# Properties predicted by machine learning for known or invented materials

Crystal	Space group	Case	Functional	Work function [eV]
tantalum molybdenum carbide TaMo2C2	Cmc2_1	(510) surface	ML-DFT (r2SCAN)	4.13
Sc4AsTe3	I4/mmm	(100) surface	ML-r2SCAN+rVV10	3.31
Hf2CuN	P63/mmc	(10-11) surface	ML-DFT (r2SCAN)	3.68
YNi4As2	P-1	(010) surface	ML-DFT (r2SCAN)	4.02
Ti-Pd-Zn compound TiPd3Zn	C2/c	(111) surface	ML-r2SCAN+rVV10	4.38
Hf-Os-Pt-Pb compound Hf2OsPtPb2	P2_1/m	(10-1) surface	ML-DFT (r2SCAN)	4.01
Zr-Mo compound Zr5Mo	C2/m	(31-1) surface	ML-DFT (r2SCAN)	3.96
SbO2	P42/mnm	(110) surface	ML-DFT (r2SCAN)	5.03
gold titanium antimonide Au2Ti3Sb3	P6_3/mcm	(11-22) surface	ML-DFT (r2SCAN)	4.38
Na-Cd-Bi compound NaCdBi	Pnma	(112) surface	ML-DFT (r2SCAN)	3.79
Zr-Cu-Au compound Zr6Cu2Au	I4/mmm	(110) surface	ML-DFT (r2SCAN)	3.80
Co7Rh	Fm-3m	(110) surface	ML-DFT (r2SCAN)	4.49